Estimated by a model fitted to DFT

Crystal; Space group; Case; Method; Remark; Result
alpha-Al2O3; -; nearest-neighbor Mg_Al–Li_Al pair; surrogate HSE06; -; E_bind for neutral defects (> 0 is attractive) 0.87 eV
diamond-cubic Ge; No. 227; nearest-neighbor Li_i–Zn_Ge pair; ML-predicted HSE06; -; E_bind for neutral defects (> 0 is attractive) 1.46 eV
beta-Ga2O3; C2/m; Re on Ga's site next to interstitial H; ML-predicted HSE06; -; E_bind for neutral defects (> 0 is attractive) 0.19 eV
diamond (C); -; nearest-neighbor Cl_i–Sc_C pair; estimated HSE06; -; E_bind for EF at midgap (> 0 is attractive) 2.75 eV
HfSiO4; No. 141; nearest-neighbor Sc_Si–Ga_O pair; ML-estimated HSE06; shallow levels aren't counted; (2+/0) level relative to the valence band maximum 3.21 eV
4H-SiC; -; nearest-neighbor Ge_C–C_Si pair; ML-HSE06; shallow levels aren't counted; (+/0) level relative to the valence band maximum 0.64 eV
baddeleyite-type HfO2; -; nearest-neighbor N_i–N_O pair; surrogate HSE06; -; E_bind for neutral defects (> 0 is attractive) 2.47 eV
GaN; No. 186; Ni_i diffusion, wurtzite, +3 charge state; ML-estimated HSE06; -; migration barrier 1.59 eV
wurtzite AlN; No. 186; nearest-neighbor Ti_Al–Te_N pair; ML-HSE06; shallow levels aren't counted; (0/−) level relative to the valence band maximum 5.51 eV
ZB GaAs; -; nearest-neighbor H_i–Zr_Ga pair; ML-estimated HSE06; shallow levels aren't counted; (2+/0) level relative to the valence band maximum 0.39 eV
ZnSe; F-43m; Ga migration by the interstitial mechanism, zinc-blende, charge +3; surrogate HSE06; -; migration barrier 1.27 eV
2H-MoS2; P63/mmc; Br on S's site next to Br on S's site; ML-HSE06; -; E_bind for Br_S⁺ + Br_S⁺ → (Br_S-Br_S)²⁺ (> 0 is attractive) -0.33 eV
SnO2; No. 136; interstitial vanadium diffusion, rutile, +2 charge state; estimated HSE06; -; migration barrier 1.17 eV
BN; F-43m; Sb on B's site next to interstitial Li; ML-HSE06; shallow levels aren't counted; (3+/+) level relative to the valence band maximum 2.69 eV
rutile GeO2; P42/mnm; C on O's site next to Sb on Ge's site; ML-predicted HSE06; shallow levels aren't counted; (0/−) level relative to the valence band maximum 2.67 eV
cubic CaF2; -; nearest-neighbor V_F–S_F pair; surrogate HSE06; -; E_bind for neutral defects (> 0 is attractive) 4.63 eV
ZnTe; No. 216; Al_i diffusion, zinc-blende, +1 charge state; ML-estimated HSE06; -; migration barrier 0.85 eV
TaC; Fm-3m; Mg migration by the vacancy mechanism, rock-salt, on Ta's site, paired with a vacancy of Ta; ML-predicted r2SCAN; -; migration barrier 4.59 eV
α-quartz SiO2; P3221; Mg on Si's site next to interstitial Na; surrogate HSE06; -; E_bind for Mg_Si⁺ + Na_i⁺ → (Mg_Si-Na_i)²⁺ (> 0 is attractive) 0.1 eV
monoclinic ZrO2; -; nearest-neighbor W_Zr–N_O pair; ML-predicted HSE06; -; E_bind for N_O⁵⁺ + W_Zr²⁺ → (N_O-W_Zr)⁷⁺ (> 0 is attractive) -1.51 eV
Sc2O3; No. 206; Hf_i diffusion, bixbyite, +4 charge state; ML-estimated r2SCAN; -; migration barrier 2.26 eV
ZnS; No. 216; W_i diffusion, zinc-blende, neutral; estimated r2SCAN; -; migration barrier 1.14 eV
zincblende SiGe; No. 216; nearest-neighbor S_Si–Be_Si pair, an ordered alloy; ML-HSE06; shallow levels aren't counted; (0/−) level relative to the valence band maximum 0.93 eV
wurtzite ZnO; P63mc; Ga on Zn's site next to Mo on Zn's site; ML-predicted HSE06; shallow levels aren't counted; (3+/2+) level relative to the valence band maximum 1.43 eV